Surrogate-model predictions

Pd₇Se₂(001) grown on Zn(0001) by ML-estimated r2SCAN+rVV10 → W_sep 2.39 J/m2
TiPtGe(100) grown on Na₃P(0001) by ML-estimated r2SCAN+rVV10 → W_sep 1.43 J/m2
fcc Co(111) grown on BeO(101̄0) by ML-estimated r2SCAN+rVV10 (remark: this method failed a lab check: work of separation) → W_sep 0.98 J/m2
Zr(101̄1) grown on Ag₃Sn(021) by ML-estimated r2SCAN+rVV10 → W_sep 2.85 J/m2
P4/nmm AgLaOS(001) on Pnma YCuS2(100) by ML-estimated r2SCAN+rVV10 → W_sep 0.98 J/m2
InTe(100) grown on V₃S(110) by ML-estimated r2SCAN+rVV10 → W_sep 1.75 J/m2
Fm-3m ErAs(100) on Aem2 Bi2TeO5(100) by ML-estimated r2SCAN+rVV10 (remark: this method failed a lab check: work of separation) → W_sep 0.95 J/m2
Nb(110) grown on LiB₃O₅(100) by ML-estimated r2SCAN+rVV10 (remark: this method failed a lab check: work of separation) → W_sep 1.09 J/m2
La₄Ti₃O₁₂(0001) grown on GdScO₃(110) by ML-estimated r2SCAN+rVV10 → W_sep 2.02 J/m2
Ta₅B₆(010) grown on PtIn₂(111) by ML-estimated r2SCAN+rVV10 → W_sep 2.79 J/m2
CuPd(110)/Mo₅Si₃(101) interface by ML-estimated r2SCAN+rVV10 (remark: this method has passed no lab check, and failed one on pairs that react) → W_sep 3.76 J/m2
P63/mmc Hf2S(0001) on P63mc ZnO(11-20) by ML-estimated r2SCAN+rVV10 (remark: this method failed a lab check: work of separation) → W_sep 3.62 J/m2
I41/amd YSi2(103) on Pm-3m MgAu(110) by ML-estimated r2SCAN+rVV10 → W_sep 1.6 J/m2
Bi₂Ir₂O₇(100) grown on ZnGa₂S₄(100) by ML-estimated r2SCAN+rVV10 (remark: this method failed a lab check: work of separation) → W_sep 0.62 J/m2
Hf₂Ge(211) grown on Ir(111) by ML-estimated r2SCAN+rVV10 → W_sep 4.95 J/m2
Nb₂AlC(0001) grown on B₆P(0001) by ML-estimated r2SCAN+rVV10 (remark: this method failed a lab check: work of separation) → W_sep 5.55 J/m2
Nb₃Si₂(110) grown on LaYO₃(100) by ML-estimated r2SCAN+rVV10 (remark: this method failed a lab check: work of separation) → W_sep 2.01 J/m2
Ba(110)/BaSO₄(100) interface by ML-estimated r2SCAN+rVV10 (remark: this method failed a lab check: a work of adhesion's change between two substrates) → W_sep 0.9 J/m2
Fe(111) grown on trigonal La₂O₃(011̄1) by ML-estimated r2SCAN+rVV10 (remark: this method failed a lab check: work of separation) → W_sep 1.7 J/m2
LaP(100) grown on CdP₂(100) by ML-estimated r2SCAN+rVV10 → W_sep 0.74 J/m2
Co₂Si(001) grown on LaRh₂(111) by ML-estimated r2SCAN+rVV10 → W_sep 3.07 J/m2
TiN(001)/MoSi-terminated Mo₃Si(001) interface by ML-estimated r2SCAN+rVV10 (remark: this method has passed no lab check, and failed one on pairs that react) → W_sep 2.25 J/m2
Ag₂F(101̄0) grown on Mo(100) by ML-estimated r2SCAN+rVV10 → W_sep 3.02 J/m2
Bi₂Te₂Se(0001) grown on BaCu₂Se₂(101) by ML-estimated r2SCAN+rVV10 → W_sep 0.37 J/m2